orthorhombic zinc silicon nitride (ZnSiN2) in Pna21 | ML-HSE06 | electronic contribution to the dielectric constant: 4.58